Estimates for ideal, clean interfaces

Fm-3m HoTe(100) on Pnma ZrGe(010) was studied in ML-predicted r²SCAN+rVV10, where its work of separation equals 1.5 J/m².